ML estimates for possibly hypothetical materials (not first-principles results).

According to ML-HSE, As0.14Sb0.13Se0.73 glass (remark: a learned potential made the glass) has a predicted gap without tail states of 1.78 eV.
At the ML-HSE level, Ge0.37Si0.18Se0.39S0.06 glass (remark: a learned potential made the glass) shows a predicted gap without tail states of 1.87 eV.